1. CaO5Sn2 (No. 55): ML-r2SCAN effective mass of a hole (m*_h) 5 m_0
2. FePtSnO6 (P42nm): ML-r2SCAN+U ħω_p 0.7 eV
3. Ag3In4Pd3Sr25 (No. 1): ML-r2SCAN room-temperature resistivity 118 uOhm cm
4. SrSc2O4 (P21), at 300 K: ML-r2SCAN κ_lat without phonon-isotope scattering 4 W m-1 K-1
5. TaNi2Ga on H-terminated diamond(110): ML-r2SCAN interface energy 0.7 J/m2
6. CuGaMg2S4 (No. 121), F_S: ML-HSE06 (remark: further charges may be stable) acceptor ionization energy (0/-) 2.1 eV
7. Be6CO12Si4 (No. 132), Be_i: ML-r2SCAN with HSE06 band edges (remark: further charges may be stable) donor level (+/0) above E_v 5.2 eV
8. glassy Al34Mg9.6O47.9N8.5: ML-r2SCAN+rVV10 (remark: a learned potential made the glass) formation energy E_f -2.9 eV atom⁻¹